ML estimates for possibly hypothetical materials (not simulated directly).

- Ca3Ge4 (space group P6_3/m), substitutional Sb impurity at the Ge site (Sb_Ge): ML-HSE06 (remark: further charges may be stable) ε(0/−) − E_v 0.7 eV
- tellurium in nickel at 500 K: ML-r²SCAN free energy of solute segregation to grain boundaries -0.9 eV
- TaN(10-10) (P-6m2)/PbSe(100) (Fm-3m) stack: ML-r2SCAN+rVV10 with HSE06 band edges (remark: this method failed a lab check) n-SBH 0.5 eV
- BGaMgO4 (space group Pnma): ML-r2SCAN+U rigidity modulus 82 GPa